# Learned estimates of DFT results for materials that may not exist (not simulated directly)

| Compound | Symmetry | Theory | Shear modulus [GPa] |
|---|---|---|---|
| Ni6TiRh | P6_3/mmc, #194 | ML-r²SCAN | 91 |